Surrogate-model predictions

Crystal	Space group	Case	Functional	Remark	Result
zinc-blende GaAs	F-43m	interstitial C next to interstitial Li	ML-predicted DFT-HSE06	shallow levels aren't counted	transition level below conduction band (+1/0) 0.61 eV
zinc-blende CdTe	F-43m	Na on Cd's site next to Sn on Cd's site	ML-DFT-HSE06	shallow levels aren't counted	transition level below conduction band (+1/-1) 0.33 eV